PbBa2F8 (No. 12) was studied in ML-r²SCAN+U, where its ΔH_f equals -3.3 eV per atom.

Within ML-r2SCAN, a-Si0.67Al0.33O1.015N0.547 (remark: a learned potential made the glass) is found to have an estimated band gap (tail states included) of 3.7 eV.

Within ML-r²SCAN with hybrid band edges, amorphous Ac0.8Al0.2O1.5 on GaN (remark: a learned potential made the glass; this method failed a lab check) is found to have a conduction band lineup (Ac0.8Al0.2O1.5 measured from GaN) of 1.6 eV.

BaSnO3 (100) [Pm-3m] covered by TiSi (110) [Pnma] was studied in ML-r²SCAN+rVV10 with HSE06 band edges (remark: this method failed a lab check), where its barrier height Φ_Bn equals -0.5 eV.

a-Si0.5Y0.19W0.16B0.15O1.016N0.649 was studied in ML-r²SCAN+rVV10 (remark: a learned potential made the glass), where its formation energy per atom equals -2.2 eV per atom.

Within ML-r2SCAN, the ZnRhGd (101) surface (No. 62) is found to have a workfunction of 3.1 eV.

Within ML-r2SCAN, amorphous Mg57As29Y14 oxide (remark: a learned potential made the glass) is found to have an estimated band gap (tail states included) of 3.7 eV.

Ir5Cu9Al13Ta (No. 123) was studied in ML-r²SCAN, quasi-harmonic to first order, where its α_V/3 at 300 K (r2SCAN) equals 11 ×10⁻⁶ K⁻¹.

Within ML-r2SCAN, AlLi5Si2O8 (No. 5) (temperature: 300) is found to have an isotropic average of the lattice thermal conductivity tensor at 300 K without isotopic disorder (phonon Boltzmann equation, r2SCAN meta-GGA) of 10 W/mK.

Ce (111) bonded to TiSi2 (010) (C49 structure) was studied in ML-r²SCAN+rVV10 (remark: this method failed a lab check), where its separation work equals 3.1 J/m².

Pb4Ca2Si3O15S (No. 4) was studied in ML-r2SCAN, where its average electron effective mass equals 0.9 mₑ.

Within ML-r2SCAN, Nb16Tl9In3Os2 (Cm) is found to have an intrinsic resistivity at 300 K of 129 μΩ·cm.

Within ML-r²SCAN with HSE06 band edges, W on Mo's site in Mo2O4(P2O7) (Pnma) (remark: further charges may be stable) is found to have a (0/1+) CTL above the VBM of 1.2 eV.

Ag3YRb3KCl10 (No. 15) was studied in ML-r²SCAN+rVV10, where its average electron effective mass equals 0.5 mₑ.

Within ML-HSE06, K3GeTe3 (C2/c) is found to have an estimated bandgap energy of 2.0 eV.

Within ML-r²SCAN+rVV10, Co (0001) bonded to Ga2O3 (11−20) (corundum structure) (remark: this method failed a lab check) is found to have a separation work of 1.7 J/m².

the junction between In0.375Al0.375Ga0.25As0.8125P0.1875 and In0.25Al0.75As on a (001) InP substrate was studied in ML-HSE06+SOC (remark: this method failed a lab check), where its conduction band lineup (In0.25Al0.75As measured from In0.375Al0.375Ga0.25As0.8125P0.1875) equals 0.3 eV.

monoamminelithium chloride (No. 36) was studied in ML-r²SCAN and r²SCAN+rVV10, where its low-frequency dielectric constant equals 4.7.

Within ML-r2SCAN, the CuTa2 (100) surface (No. 3) is found to have a surface energy per unit area of 2.6 J/m².

Within ML-r²SCAN+rVV10 with HSE06 band edges, AgGaS2 (103) [I-42d] covered by Ti3SiC2 (0001) [P63/mmc] (remark: this method failed a lab check) is found to have a barrier height Φ_Bn of 0.7 eV.

Within ML-r²SCAN+U, NiZr2O5 (C2/c) is found to have a low-frequency dielectric constant of 19.

the Ga16Al7LaN24 (11-1) surface (No. 6) was studied in ML-r2SCAN, where its surface energy per unit area equals 1.7 J/m².

Within ML-r²SCAN+rVV10, a-Si72C11H10N7 (1.890 g/cc) (remark: a learned potential made the glass) is found to have a formation energy per atom of 0.2 eV per atom.

Sn3BiSbO8 (I-4) was studied in ML-r2SCAN, where its average electron effective mass equals 1.3 mₑ.